# ML estimates for materials that may not exist

At the ML-r²SCAN level, Sr<sub>3</sub>ZrAs<sub>12</sub>Pt<sub>8</sub> (P2<sub>1</sub>/c) shows a valence-band hole effective mass of 0.52 m₀.
At the ML-r²SCAN+rVV10 level, Cr(110) in contact with YAlO<sub>3</sub>(100) (remark: this method failed a lab check) shows an interfacial cleavage energy of 2.00 J/m².
According to ML-r²SCAN, Ni3ZrSe3 (R-3) has a predicted energy band gap of 0.00 eV.
At the ML-r²SCAN+rVV10 level, bilayer SrAsSe<sub>3</sub> (remark: this method failed a lab check) shows a reversible work of separation per unit interface area of 0.272 J/m².